# Properties predicted by machine learning for known or invented materials (not first-principles results)

Calculations on PtAl (100) [P2_13]/C (110) [Fd-3m], fit 2 with ML-r2SCAN+rVV10 with HSE06 band edges (remark: this method failed a lab check) yield a φBn of 4.20 eV.

Calculations on Al (111) [Fm-3m]/Pr2C2O7 (110) [Fd-3m], fit 2 with ML-r2SCAN+rVV10 with HSE06 band edges (remark: this method failed a lab check; 4f levels left out) yield a φBn of 1.87 eV.

Calculations on P63/mmc Zr2InN(0001) on P4/nmm ThOTe(001) with ML-r2SCAN+rVV10 with HSE06 band edges (remark: this method failed a lab check) yield a φBn of -0.31 eV.

Calculations on Ti3Al (0001) [P6_3/mmc]/SrTiO3 (110) [Pm-3m] with ML-r2SCAN+rVV10 with HSE06 band edges (remark: this method failed a lab check) yield a φBn of 0.03 eV.

With ML-r2SCAN+rVV10 with HSE06 band edges, we obtain for NbN (100) [Fm-3m]/Si2N2O (100) [Cmc2_1] (remark: this method failed a lab check) a φBn of 3.71 eV.

With ML-r2SCAN+rVV10 with HSE06 band edges, we obtain for Cmcm CaAg(010) on P63/mmc MnTe(10-10), fit 3 (remark: this method failed a lab check) a φBn of 0.41 eV.

With ML-r2SCAN+rVV10 with HSE06 band edges, we obtain for NbAu2 (11-20) [P6/mmm]/CaO (100) [Fm-3m] (remark: this method failed a lab check) a φBn of 1.90 eV.

With ML-r2SCAN+rVV10 with HSE06 band edges, we obtain for ScGe (010) [Cmcm]/La3TaO7 (001) [Cmcm] (remark: this method failed a lab check) a φBn of 0.94 eV.

With ML-r2SCAN+rVV10 with HSE06 band edges, we obtain for ScAl3 (100) [Pm-3m]/SnSe (010) [Cmcm] (remark: this method failed a lab check) a φBn of -0.02 eV.

With ML-r2SCAN+rVV10 with HSE06 band edges, we obtain for Mo5Si3 (110) [I4/mcm]/Cs2GeF6 (111) [Fm-3m] (remark: this method failed a lab check) a φBn of 1.84 eV.

With ML-r2SCAN+rVV10 with HSE06 band edges, we obtain for P63/mmc Co(10-10) on I-42d ZnSnP2(100) (remark: this method failed a lab check) a φBn of 1.07 eV.

With ML-r2SCAN+rVV10 with HSE06 band edges, we obtain for Pt3Si (10-1) [C2/m]/CaPtO3 (010) [Cmcm] (remark: this method failed a lab check) a φBn of 1.29 eV.

Calculations on Pb (100) [Fm-3m]/ZrGeO4 (001) [I4_1/a] with ML-r2SCAN+rVV10 with HSE06 band edges (remark: this method failed a lab check) yield a φBn of 0.94 eV.

Calculations on Zr (0001) [P6_3/mmc]/LaAlO3 (11-20) [R-3c] with ML-r2SCAN+rVV10 with HSE06 band edges (remark: this method failed a lab check) yield a φBn of 0.82 eV.

Calculations on P42/mnm IrO2(100) on Cmc21 Mg2PN3(100) with ML-r2SCAN+rVV10 with HSE06 band edges (remark: this method failed a lab check) yield a φBn of 3.96 eV.

Calculations on Im-3m V(110) on I4/mmm Pr2O2Te(101) with ML-r2SCAN+rVV10 with HSE06 band edges (remark: this method failed a lab check; 4f levels left out) yield a φBn of 0.36 eV.

With ML-r2SCAN+rVV10 with HSE06 band edges, we obtain for Nd (0001) [P6_3/mmc]/LaVO4 (010) [P2_1/c] (remark: this method failed a lab check; 4f levels left out) a φBn of 0.58 eV.

With ML-r2SCAN+rVV10 with HSE06 band edges, we obtain for Imm2 Cu2SnTe3(010) on Fm-3m PoO2(111) (remark: this method failed a lab check) a φBn of -0.25 eV.

With ML-r2SCAN+rVV10 with HSE06 band edges, we obtain for YSb (100) [Fm-3m]/Ag2BaSnSe4 (010) [I222] (remark: this method failed a lab check) a φBn of 0.51 eV.

Calculations on Im-3m Na(100) on Fm-3m LiCl(100) with ML-r2SCAN+rVV10 with HSE06 band edges (remark: this method failed a lab check) yield a φBn of 2.22 eV.

With ML-r2SCAN+rVV10 with HSE06 band edges, we obtain for WN (10-12) [P-6m2]/GaN (11-20) [P6_3mc] (remark: this method failed a lab check) a φBn of 0.92 eV.

With ML-r2SCAN+rVV10 with HSE06 band edges, we obtain for Ir (100) [Fm-3m]/CaTiO3 (010) [Pnma], fit 4 (remark: this method failed a lab check) a φBn of 0.86 eV.

Calculations on Hf5Si3 (10-10) [P6_3/mcm]/GdAlO3 (100) [Pnma] with ML-r2SCAN+rVV10 with HSE06 band edges (remark: this method failed a lab check; 4f levels left out) yield a φBn of 2.22 eV.

With ML-r2SCAN+rVV10 with HSE06 band edges, we obtain for P63/mmc Mg(0001) on P4/nmm SrHBr(001) (remark: this method failed a lab check) a φBn of 1.50 eV.